Estimated by a model fitted to DFT

Formula  Symmetry  System  Theory  Migration barrier [eV]
bixbyite In2O3  -  In-vacancy-assisted migration of In-site Mn, 3- charge state  ML-predicted DFT (r2SCAN)  2.06
ordered zinc-blende InGaAs2  -  W hopping between interstitial positions, 1+ charge state  ML-predicted hybrid DFT (HSE06)  0.82
Si  -  Si-vacancy-assisted migration of Si-site Ni, 1+ charge state  surrogate DFT (r2SCAN)  1.09
3C-SiC  -  C-vacancy-assisted migration of C-site N, 1- charge state  ML-DFT (r2SCAN)  3.85
ordered zinc-blende SiGe  -  vanadium hopping between interstitial positions, 3+ charge state  ML-hybrid DFT (HSE06)  1.34
bulk 2H-WS2  -  Ge hopping between interstitial positions, neutral charge state  estimated DFT (r2SCAN)  0.85
ZnSe  F-43m  Br migration by the interstitial mechanism, zinc-blende, charge +1  surrogate DFT (r2SCAN)  0.63
monoclinic HfO2  -  Hf-vacancy-assisted migration of Hf-site Ba, 6- charge state  estimated hybrid DFT (HSE06)  3.19
rutile TiO2  -  Mn hopping between interstitial positions, neutral charge state  ML-estimated DFT (r2SCAN)  0.71
bixbyite Sc2O3  -  B hopping between interstitial positions, 1- charge state  ML-estimated DFT (r2SCAN)  1.96
bulk 2H-MoS2  -  Ta hopping between interstitial positions, 2+ charge state  estimated hybrid DFT (HSE06)  1.57
SiO2  P3221  Br migration by the interstitial mechanism, α-quartz, charge -1  ML-estimated DFT (r2SCAN)  0.25
bixbyite Y2O3  -  Hf hopping between interstitial positions, 4+ charge state  surrogate DFT (r2SCAN)  2.07
ZnO  -  S hopping between interstitial positions, 2- charge state  surrogate DFT (r2SCAN)  1
AlAs  -  Al-vacancy-assisted migration of Al-site Nb, 1- charge state  ML-predicted DFT (r2SCAN)  2
TiC  Fm-3m  Ag migration by the vacancy mechanism, rock-salt, on C's site, paired with a vacancy of C  surrogate DFT (r2SCAN)  5.26